Machine-learning estimates, not calculations

## cubic GaAs, C on Ga's site next to Si on As's site
ML-HSE06 results
neutral-state association energy: 2.22 eV

## zinc-blende ZnTe, Mn substituting for Zn paired with a Te vacancy
estimated HSE06 results
fixed-charge binding energy for Mn_Zn(-1) + v_Te(0) → Mn_Zn–v_Te(-1): 0.6 eV

## zinc-blende CdTe, mobile interstitial Sb [-1]
ML-HSE06 results
long-range migration barrier: 0.67 eV

## cubic diamond (C), H interstitial next to a Na interstitial
estimated HSE06 results
remark: shallow levels aren't counted
E(+2/+1) − E_VBM: 0.4 eV

## α-quartz SiO2, vacant O site beside Y substituting for Si
ML-HSE06 results
binding energy (positive if they attract) (Y_Si(-1) + v_O(0) → Y_Si–v_O(-1)): 0.88 eV

## Cu2O [Pn-3m], Ti in interstitial configuration, q = +4, cuprite
ML-estimated r2SCAN results
migration barrier: 0.9 eV

## InGaZnO4 [P2/m], Fe on Ga's site next to Li on Ga's site, an ordered alloy
estimated HSE06 results
stabilization energy of the pair in Fe_Ga(0) + Li_Ga(-2) → Fe_Ga–Li_Ga(-2): 0.08 eV

## monoclinic ZrO2 [P21/c], nearest-neighbour configuration of substitutional La on the Zr site and one W atom in place of a host Zr atom
ML-predicted HSE06 results
remark: shallow levels aren't counted
position of the -1/-2 level above the VBM: 4.96 eV